Approximate values from a learned model for real and hypothetical materials (not calculations).

With ML-DFT (r2SCAN), we obtain for RhY3Al2 (I41/amd) a predicted band gap Eg of 0.00 eV. With ML-optB86b-vdW, we obtain for Pd2Cu (P-3m1) a predicted band gap Eg of 0.00 eV.